formula; space group; functional; remark; result
Ca2MgSe3; P41; ML-HSE06; -; electronic dielectric constant 5.32
Ba7Ca16AcBeBr51; No. 55; ML-r2SCAN+rVV10; -; CBM effective mass 1.36 m_e
In0.25Al0.75P/In0.5625Ga0.4375As heterostructure (substrate: GaSb(001)); -; ML-HSE06+SOC; this method failed a lab check; conduction band step from the first layer to the second layer -0.57 eV
NbGe2 on AlN(10-10); -; ML-r2SCAN with HSE06 band edges; this method failed a lab check; electron injection barrier 2.38 eV
LuIrO4; No. 65; ML-HSE06; -; estimated energy band gap 1.20 eV
Hg0.4375Zn0.5625Te/Hg0.6875Cd0.3125Te heterostructure (substrate: MgSe0.375Te0.625(001)); -; ML-HSE06+SOC; this method failed a lab check; conduction band step from the first layer to the second layer -0.56 eV
NdSF(001)/MoSe2(0001) interface; -; ML-r2SCAN+rVV10 with HSE06 band edges; 4f levels left out; valence band step from the substrate to the film -1.61 eV
MnFe2Pt5; No. 65; ML-PBEsol+SOC; -; room-temperature resistivity 15.9 μΩ·cm